crystal; theory; remark; rigid work of separation [J/m²]
a-SiO2 covered by AlPb; ML-r2SCAN meta-GGA; a learned potential made the glass; 0.13